Calculated results with some random noise added

According to approximate hybrid DFT (HSE06), S on O's site next to S on O's site in monoclinic HfO2 (P21/c) (remark: a level of S_O–S_O may be missing) has a transition level above valence band (0/-1) of 5.54 eV.